Estimates for ideal, clean interfaces

Within ML-r2SCAN+rVV10, cubic TiW(111) [bcc (111)] deposited on hexagonal ZnO(11-20) (remark: this method failed a lab check: work of separation) is found to have a work of interfacial separation of 3.42 J/m².
Within ML-r2SCAN+rVV10, cubic FeCo(110) deposited on orthorhombic LaOS(111) (remark: this method failed a lab check: work of separation) is found to have a work of interfacial separation of 1.35 J/m².
cubic LaRu2(100) deposited on monoclinic Pd7Se2(001) was studied in ML-r2SCAN+rVV10, where its work of interfacial separation equals 3.93 J/m².
Within ML-r2SCAN+rVV10, Pnna SnWO4(010) on P-3m1 Ba3MgNb2O9(0001) is found to have a work of interfacial separation of 1.11 J/m².
monoclinic Ni3Sn4(001) deposited on trigonal TiTe2(0001) was studied in ML-r2SCAN+rVV10, where its work of interfacial separation equals 0.79 J/m².
Rh(111) bonded to TaN-terminated tungsten carbide-structured TaN(10−11) was studied in ML-r2SCAN+rVV10 (remark: this method has passed no lab check, and failed one on pairs that react), where its work of separation (WoS) equals 4.06 J/m².
Within ML-r2SCAN+rVV10, orthorhombic InOF(100) deposited on tetragonal AgGaS2(110) is found to have a work of interfacial separation of 1.53 J/m².
monoclinic BiVO4(010) deposited on monoclinic LuNbO4(010) was studied in ML-r2SCAN+rVV10, where its work of interfacial separation equals 1.56 J/m².
Pm-3m TiTc(111) on P63/mmc Ti(0001) was studied in ML-r2SCAN+rVV10, where its work of interfacial separation equals 5.22 J/m².
Within ML-r2SCAN+rVV10, hexagonal CdS(11-20) deposited on spinel ZnAl2S4(110) is found to have a work of interfacial separation of 0.57 J/m².
trigonal Sc2C(01-11) deposited on monoclinic ZnSiO3(110) was studied in ML-r2SCAN+rVV10 (remark: this method failed a lab check: work of separation), where its work of interfacial separation equals 2.32 J/m².
Within ML-r2SCAN+rVV10, orthorhombic Ni3B(010) deposited on hexagonal HfB2(10-11) is found to have a work of interfacial separation of 5.08 J/m².
Within ML-r2SCAN+rVV10, Pbca HfO2(010) on Fm-3m PbF2(111) is found to have a work of interfacial separation of 1.78 J/m².
hexagonal Zr5Ge3(0001) deposited on orthorhombic SrSi6N8(010) was studied in ML-r2SCAN+rVV10 (remark: this method failed a lab check: work of separation), where its work of interfacial separation equals 2.1 J/m².
cubic LuMg(111) deposited on half-Heusler TmNiSb(110) was studied in ML-r2SCAN+rVV10 (remark: this method failed a lab check: work of separation), where its work of interfacial separation equals 2.32 J/m².
P42/nmc ZrO2(100) on Fm-3m SrS(100) was studied in ML-r2SCAN+rVV10, where its work of interfacial separation equals 0.69 J/m².
Within ML-r2SCAN+rVV10, orthorhombic Ag2GeS3(100) deposited on cubic ZnSe(110) is found to have a work of interfacial separation of 0.29 J/m².
hexagonal Pd2Si(10-10) deposited on hexagonal ScB2(0001) was studied in ML-r2SCAN+rVV10, where its work of interfacial separation equals 3.8 J/m².
Within ML-r2SCAN+rVV10, L12 ThRh3(111) deposited on cubic Nb3Pt(110) is found to have a work of interfacial separation of 4.46 J/m².
cubic LaSn3(110) deposited on cubic LaTe(100) was studied in ML-r2SCAN+rVV10, where its work of interfacial separation equals 1.1 J/m².
Within ML-r2SCAN+rVV10, I4/mmm NbGa3(001) on P63/mmc Nd(0001) is found to have a work of interfacial separation of 2.71 J/m².
Pt3Sn(111) bonded to ScB2(10−11) was studied in ML-r2SCAN+rVV10 (remark: this method has passed no lab check, and failed one on pairs that react), where its work of separation (WoS) equals 3.21 J/m².
hexagonal Tc(10-10) deposited on 4H SiC(10-10) was studied in ML-r2SCAN+rVV10 (remark: this method failed a lab check: work of separation), where its work of interfacial separation equals 3.7 J/m².
Within ML-r2SCAN+rVV10, rhombohedral PdCoO2(01-12) deposited on trigonal AgScSe2(10-10) (remark: this method failed a lab check: work of separation) is found to have a work of interfacial separation of 1.22 J/m².